BaSe4Zn6 [P-6m2, #187], (11-23) facet by ML-r2SCAN → surface formation energy 0.4 J/m^2